Fm-3m Al(110) on I-42d AgAlTe2(110) was studied in ML-r²SCAN+rVV10 with HSE06 band edges (remark: this method failed a lab check), where its electron barrier equals 1.07 eV.
cubic TbZn(110) on an orthorhombic Sb2S3(100) substrate was studied in ML-r²SCAN+rVV10 with HSE06 band edges (remark: this method failed a lab check; 4f levels left out), where its electron barrier equals 0.46 eV.
rhombohedral MoB2(10-14) on a cubic ScN(100) substrate was studied in ML-r²SCAN+rVV10 with HSE06 band edges (remark: this method failed a lab check), where its electron barrier equals 0.00 eV.
hexagonal Cr2AlC(0001) on an orthorhombic Y3TaO7(110) substrate was studied in ML-r²SCAN+rVV10 with HSE06 band edges (remark: this method failed a lab check), where its electron barrier equals 0.98 eV.
hexagonal Zr5Si3(10-10) on a cubic NbRuSb(100) substrate was studied in ML-r²SCAN+rVV10 with HSE06 band edges (remark: this method failed a lab check), where its electron barrier equals 0.32 eV.
cubic Ni(111) on a hexagonal InGaO3(0001) substrate was studied in ML-r²SCAN+rVV10 with HSE06 band edges (remark: this method failed a lab check), where its electron barrier equals 0.24 eV.
cubic Cr(100) on a tetragonal HfSiO4(100) substrate was studied in ML-r²SCAN+rVV10 with HSE06 band edges (remark: this method failed a lab check), where its electron barrier equals 2.18 eV.
cubic RuAl(110) on a cubic BaSnO3(110) substrate was studied in ML-r²SCAN+rVV10 with HSE06 band edges (remark: this method failed a lab check), where its electron barrier equals -0.51 eV.